Surrogate-model predictions

With ML-estimated HSE06, we obtain for the Y_Ce-V_Ce pair in ceria (CeO2) [Fm-3m] a binding energy (positive if they attract) (Y_Ce(-1) + v_Ce(-2) → Y_Ce–v_Ce(-3)) of 0.25 eV.

Calculations on the first-neighbour pair formed by interstitial Co and substitutional Br on the O site in alpha-Al2O3 [R-3c] with ML-HSE06 yield a binding energy (positive if they attract) (Br_O(+1) + Co_i(+1) → Br_O–Co_i(+2)) of -0.22 eV.

Calculations on the first-neighbour pair formed by S at a site normally held by N and an interstitial Co atom in wurtzite GaN with ML-HSE06 yield a binding energy (positive if they attract) (between neutral defects) of -0.55 eV.

Calculations on Al on C's site next to Be on Si's site in 4H-SiC with surrogate HSE06 yield a fixed-charge binding energy (q = +1) of 3.17 eV.

With estimated HSE06 hybrid DFT, we obtain for a Be substitutional next to a vanadium interstitial defect in diamond cubic Si [Fd-3m] a complex binding energy for Fermi energy at mid-gap (positive if bound) of 1.9 eV.

With surrogate HSE06, we obtain for the nearest-neighbour pair of a single Mn interstitial and a single F atom replacing O in wurtzite ZnO a binding energy for F_O(+1) + Mn_i(+2) → F_O–Mn_i(+3) of -1.04 eV.

With ML-estimated HSE06, we obtain for the Ga_Ge substitutional defect next to a single Cr interstitial in diamond-cubic Ge [Fd-3m] a binding energy (positive if they attract) (Ga_Ge(-1) + Cr_i(+2) → Ga_Ge–Cr_i(+1)) of 0.81 eV.

Calculations on a vacancy on the Zn sublattice as a nearest neighbour of Hf at a site normally held by Zn in zinc-blende ZnSe with surrogate HSE06 yield a binding energy (positive if they attract) (Fermi level at the valence band's top) of 0.43 eV.

With surrogate HSE06, we obtain for K at a site normally held by Zr and the In_Zr substitutional defect on neighbouring sites in monoclinic ZrO2 a binding energy for In_Zr(0) + K_Zr(+1) → In_Zr–K_Zr(+1) of 0.74 eV.

Calculations on the Na-on-Sr substitution immediately neighbouring Te substituting for O in tetragonal SrTiO3 [I4/mcm] with ML-HSE06 yield a binding energy (positive if they attract) (Na_Sr(-1) + Te_O(+2) → Na_Sr–Te_O(+1)) of 0.5 eV.

Calculations on a complex of one F atom in an interstitial position and the As_C substitutional defect at nearest-neighbour separation in diamond with estimated HSE06 yield a neutral complex dissociation energy of 5.98 eV.

Calculations on a nearest-neighbor pair of a Re atom occupying a Ga site and Ca substituting for Ga in β-Ga2O3 [C2/m] with surrogate HSE06 yield a binding energy (positive if they attract) (Fermi level at mid-gap) of 0.93 eV.

With surrogate HSE06, we obtain for the Ag-on-Hf substitution immediately neighbouring substitutional Sr on the Hf site in zircon-type HfSiO4 a binding energy in the neutral charge state of 0.82 eV.

Calculations on the Re_Ca-N_i complex in CaF2 [Fm-3m] with ML-HSE06 yield a binding energy (attraction positive) for Re_Ca(+1) + N_i(0) → Re_Ca–N_i(+1) of 2.25 eV.

Calculations on the Ta_Si-H_i pair in beta-Si3N4 [P63/m] with ML-HSE06 yield a pair binding energy at total charge +2 of -0.51 eV.

With surrogate HSE06, we obtain for Al on Hf's site next to interstitial O in monoclinic HfO2 a binding energy (positive if they attract) (Fermi level at the host's own trapped hole's level) of 0.87 eV.